Learned estimates of DFT results for materials that may not exist.

formula; symmetry; method; formation enthalpy [eV atom⁻¹]
tetragonal Cu4Ni6Pd3Te3; P42/mmc, #131; ML-OFR2; -0.09